Within ML-r2SCAN+rVV10 with HSE06 band edges, an oxygen vacancy defect (Vac(O)) in Nb2O5 (Pnma) (Δμ at the growth limit of lowest defect ΔH_f) (remark: further charges may be stable) is found to have a formation energy ΔE_f with the Fermi level at the center of the bandgap of -0.98 eV.
Within ML-r2SCAN with HSE06 band edges, Ir on Cu's site in RbCu2VS4 (Ama2) (in the growth that favours it most) (remark: further charges may be stable) is found to have a formation energy ΔE_f with the Fermi level at the center of the bandgap of 1.62 eV.
Sn on Sb's site in BeSnSb2 (I-42d) (in the growth that favours it most) was studied in ML-r2SCAN with HSE06 band edges (remark: further charges may be stable), where its formation energy ΔE_f with the Fermi level at the center of the bandgap equals 0.58 eV.
Within ML-r2SCAN with HSE06 band edges, a copper-for-magnesium substitution (Cu(Mg)) in CaMg(CO3)2 (R-3) (Δμ at the growth limit of lowest defect ΔH_f) (remark: further charges may be stable) is found to have a formation energy ΔE_f with the Fermi level at the center of the bandgap of 0.47 eV.